Task: estimate the ML-DFT-r2SCAN result for AlW on amorphous HfO2 (remark: a learned potential made the glass).
Answer: unrelaxed work of adhesion 2.19 J/m²

Q: What does ML-DFT-r2SCAN give for the largely disordered PdY/amorphous Al₂O₃ interface (remark: a learned potential made the glass)?
A: The unrelaxed work of adhesion is 3.71 J/m².

Q: What does ML-DFT-r2SCAN give for the crystalline Au₃Ni/amorphous Al₂O₃ interface (remark: a learned potential made the glass)?
A: The unrelaxed work of adhesion is 0.72 J/m².

Q: What does ML-DFT-r2SCAN give for crystalline Hf3YN4 on amorphous Al2O3 with 2 O/nm² between them (remark: a learned potential made the glass)?
A: The unrelaxed work of adhesion is 3.66 J/m².

Task: estimate the ML-DFT-r2SCAN result for the Ru₃Sr/amorphous ZrO₂ interface (remark: a learned potential made the glass).
Answer: unrelaxed work of adhesion 2.42 J/m²

Q: What does ML-DFT-r2SCAN give for crystalline Mo3Ta on amorphous HfSiO4 with 2 O/nm² between them (remark: a learned potential made the glass)?
A: The unrelaxed work of adhesion is 1.67 J/m².

Task: estimate the ML-DFT-r2SCAN result for the crystalline Zr₃WC₄/amorphous Al₂O₃ interface (remark: a learned potential made the glass).
Answer: unrelaxed work of adhesion 1.38 J/m²

Task: estimate the ML-DFT-r2SCAN result for the Mg₃Fe/amorphous SiO₂ interface (remark: a learned potential made the glass).
Answer: unrelaxed work of adhesion 1.05 J/m²